Q: What does ML-r2SCAN shifted to the HSE06 gap give for LaAg2ScSe4 (#31)?
A: The predicted onset above band gap is 0.304 eV.

Task: estimate the ML-DFT-r2SCAN result for Al2NiPd3Ru3O15 (#11).
Answer: magnetisation 0.004 T